Estimated by a model fitted to DFT

ML-HSE06 run on monoclinic hafnium oxide, Y_Hf–N_i center (remark: shallow levels aren't counted) finished: trap level Et − Ev (0/−1) = 2.82 eV